| formula | symmetry | system | method | remark | result |
|---|---|---|---|---|---|
| amorphous As32Sb18Se50 | - | - | ML-r²SCAN+rVV10 | a learned potential made the glass | Young's modulus of elasticity 17.7 GPa |
| solid solution of mercury in silver at a temperature of 450 K | - | - | ML-DFT-r2SCAN | - | grain boundary segregation free energy -0.15 eV |
| single-layer SnS/Cu₃Au(111) interface | - | - | ML-r²SCAN+rVV10 with HSE06 band edges | this method failed a lab check | Schottky barrier to the conduction band 1.00 eV |
| CoAl(110) on LaPO4(010) (monazite structure) | - | - | ML-r²SCAN+rVV10 | this method failed a lab check | work of separation W_sep 0.60 J m-2 |
| Li2Ca6Cd3ZrSe12 | P31m | (11-20) surface | ML-r²SCAN+rVV10 | - | ionization potential 5.21 eV |
| Ca₄ScAs₂F₅ | P-1 | - | ML-DFT-HSE06 | - | formation enthalpy -3.05 eV atom⁻¹ |
| TaGe₂(0001)/Ge₂ON₂(100) interface | - | - | ML-r²SCAN+rVV10 with HSE06 band edges | this method failed a lab check | Schottky barrier to the conduction band 2.04 eV |
| CaWO₄(001) on a CsCl(100) (Fm-3m) substrate | - | - | ML-r²SCAN+rVV10 | this method failed a lab check | work of separation W_sep 0.36 J m-2 |